# Properties predicted by machine learning for possibly hypothetical materials (not first-principles results)

Crystal & Symmetry & Theory & Refractive index at 589 nm for light polarized along c \\
\hline
Ce$_{3}$Ge$_{6}$N$_{11}$ & No. 100 & ML-r2SCAN shifted to the HSE06 gap & 2.22 \\
YSeCl & No. 59 & ML-r2SCAN+rVV10 shifted to the HSE06 gap & 2.13 \\
DyAs12OsO30 & P2 & ML-r2SCAN shifted to the HSE06 gap & 1.90 \\
KC$_{4}$O$_{2}$F$_{2}$ & No. 13 & ML-r2SCAN shifted to the HSE06 gap & 1.64 \\